Surrogate-model predictions

crystal  space group  case  theory  remark  result
HfO2  Pca21  substitutional Lu on the Hf site adjacent to one La atom in place of a host Hf atom  ML-HSE06  shallow levels aren't counted  0/-2 charge-state transition energy above the VBM 1.09 eV
4H-SiC  -  As on the C site paired with F substituting for C  ML-estimated HSE06  -  stabilization energy of the pair in As_C(+1) + F_C(0) → As_C–F_C(+1) 1.16 eV
α-Al2O3  -  Ta_Al-Zr_Al complex  ML-predicted HSE06  -  neutral binding energy 1.52 eV
ZrO2  P42/nmc  vacancy-mediated silicon diffusion, tetragonal, on O's site, paired with a vacancy of O, charge 0  estimated r2SCAN  -  activation energy for migration 2.28 eV
GeO2  P3121  migration of interstitial Mn, α-quartz, charge +1  ML-HSE06  -  energy barrier for diffusion (excluding formation) 0.3 eV
bixbyite In2O3  -  As on O's site next to Te on O's site  ML-HSE06  shallow levels aren't counted  +7/+5 level relative to the VBM 0.3 eV